Surrogate-model predictions

- Fm-3m HoN(100) on Pm-3m Ca3PN(100): surrogate r²SCAN+rVV10 work of separation W_sep 1.15 J m⁻²
- Im-3m Nb(110) grown on I4/mmm NbPd3(112): surrogate r²SCAN+rVV10 work of separation W_sep 4.21 J m⁻²